YInO<sub>3</sub>(10-10) [P6<sub>3</sub>cm]/AlAs(100) [F-43m] by ML-r2SCAN+rVV10 with HSE06 band edges -> conduction band discontinuity ΔE<sub>c</sub> (positive if higher in the film) -1.0 eV
Ra<sub>3</sub>Ba<sub>2</sub>Se<sub>5</sub>O<sub>15</sub> (P2<sub>1</sub>3) by ML-r²SCAN -> estimated direct gap E<sub>g</sub>,dir with spin-orbit coupling included 4.2 eV
Pb<sub>3</sub>Cd<sub>4</sub>Mg<sub>3</sub>Br<sub>18</sub>Cl<sub>2</sub> (P2/m) by ML-HSE06 -> estimated direct gap E<sub>g</sub>,dir with spin-orbit coupling included 3.5 eV
strontium tin vanadium oxide (Sr<sub>3</sub>SnVO<sub>7</sub>) (P-3m1) by ML-r2SCAN+U -> C<sub>13</sub> 82 GPa